Estimated by a model fitted to DFT

Formula, Theory, Remark, Work of separation [J/m²]
tungsten(100) [Im-3m]/molybdenum monocarbide (10-10) [P-6m2] interface, ML-r²SCAN+rVV10, -, 5.95
HoMg(100) [Pm-3m]/Mo5Ge3(110) [I4/mcm] interface, ML-r²SCAN+rVV10, -, 3.25
rhenium(0001) [P63/mmc]/LaPd3(111) [Pm-3m] interface, ML-r²SCAN+rVV10, -, 3.18
PtCoO2(0001) [R-3m]/tantalum oxynitride (100) [P21/c] interface, ML-r²SCAN+rVV10, this method failed a lab check: work of separation, 2.75